According to ML-r2SCAN, the Si–Ni antisite pair in YNi2Si2 (space group I4/mmm) (charge: 0) has an energy to exchange two nearby atoms of 1.90 eV.